# Output of a DFT surrogate for possibly hypothetical materials (not first-principles results)

ML-r²SCAN and PBEsol+U run on Na4MnSn2S7 (space group No. 5) finished: maximum longitudinal piezoelectric coefficient e_33* = 0.36 C/m2
ML-DFT (r2SCAN) run on La2ZnSn2O8 (space group P-4m2) finished: electron polaron effective mass = 0.57 m_e